{"formula": "Si0.53125Ge0.34375Sn0.125/Ge0.9375Sn0.0625 on Si(001)", "xc": "ML-HSE06 + spin-orbit coupling", "remark": "this method failed a lab check", "VBM of Si0.53125Ge0.34375Sn0.125 relative to Ge0.9375Sn0.0625 [eV]": -0.41}
{"formula": "Ga0.375In0.625P/Ga0.875In0.125As, strained to GaP (001)", "xc": "ML-HSE06 + spin-orbit coupling", "remark": "this method failed a lab check", "VBM of In0.625Ga0.375P relative to In0.125Ga0.875As [eV]": -0.50}
{"formula": "Si0.8125Ge0.1875/Si0.65625Ge0.34375 on Ge(001)", "xc": "ML-HSE06 + spin-orbit coupling", "remark": "this method failed a lab check", "VBM of Si0.8125Ge0.1875 relative to Si0.65625Ge0.34375 [eV]": -0.07}
{"formula": "ZnO/In0.0625Al0.9375N on AlN(10−10)", "xc": "ML-HSE06 + spin-orbit coupling", "remark": "this method failed a lab check", "VBM of ZnO relative to In0.0625Al0.9375N [eV]": 0.79}
{"formula": "In0.6875Al0.3125P/In0.75Ga0.25As0.3125P0.6875 on InP(110)", "xc": "ML-HSE06 + spin-orbit coupling", "remark": "this method failed a lab check", "VBM of In0.6875Al0.3125P relative to In0.75Ga0.25As0.3125P0.6875 [eV]": -0.24}
{"formula": "In0.3125Ga0.6875As0.0625Sb0.9375/InP on InP(001)", "xc": "ML-HSE06 + spin-orbit coupling", "remark": "this method failed a lab check", "VBM of In0.3125Ga0.6875As0.0625Sb0.9375 relative to InP [eV]": 1.36}
{"formula": "Ga0.6875In0.3125As/Al0.125In0.875As, strained to InAs (001)", "xc": "ML-HSE06 + spin-orbit coupling", "remark": "this method failed a lab check", "VBM of In0.3125Ga0.6875As relative to In0.875Al0.125As [eV]": 0.28}
{"formula": "InSb0.0625As0.9375/In0.4375Ga0.5625As0.0625P0.4375Sb0.5, strained to InAs (001)", "xc": "ML-HSE06 + spin-orbit coupling", "remark": "this method failed a lab check", "VBM of InAs0.9375Sb0.0625 relative to In0.4375Ga0.5625As0.0625P0.4375Sb0.5 [eV]": -0.21}
{"formula": "In0.375Ga0.625As/In0.5625Al0.4375P on GaAs(110)", "xc": "ML-HSE06 + spin-orbit coupling", "remark": "this method failed a lab check", "VBM of In0.375Ga0.625As relative to In0.5625Al0.4375P [eV]": 0.86}
{"formula": "Ge0.6875Si0.3125/Ge0.0625Si0.9375, strained to Zn0.8125Cd0.1875Se (001)", "xc": "ML-HSE06 + spin-orbit coupling", "remark": "this method failed a lab check", "VBM of Si0.3125Ge0.6875 relative to Si0.9375Ge0.0625 [eV]": 0.34}
{"formula": "Ga0.3125In0.6875As/In0.5Al0.0625Ga0.4375As, strained to In0.6875Al0.3125As (001)", "xc": "ML-HSE06 + spin-orbit coupling", "remark": "this method failed a lab check", "VBM of In0.6875Ga0.3125As relative to In0.5Al0.0625Ga0.4375As [eV]": 0.00}
{"formula": "Zn0.3125Mg0.6875S0.9375Te0.0625/InP0.5As0.5, strained to GaAs (001)", "xc": "ML-HSE06 + spin-orbit coupling", "remark": "this method failed a lab check", "VBM of Zn0.3125Mg0.6875S0.9375Te0.0625 relative to InAs0.5P0.5 [eV]": -1.55}